Estimated by a model fitted to DFT

According to surrogate r2SCAN+rVV10, P63/mmc Ru(10-10) on Fm-3m SrF2(110) (remark: this method failed a lab check: work of separation) has a work of separation of 0.7 J/m².
At the surrogate r2SCAN+rVV10 level, P63/mmc Ru(0001) on P4/nmm TmOI(001) (remark: this method failed a lab check: work of separation) shows a work of separation of 0.75 J/m².
According to surrogate r2SCAN+rVV10, Pm-3n Mo3Ga(111) on P63/mmc Cd(10-11) has a work of separation of 2.83 J/m².
At the surrogate r2SCAN+rVV10 level, P42/mnm MgSb2O6(001) on P4/nmm PbBrF(001) shows a work of separation of 0.44 J/m².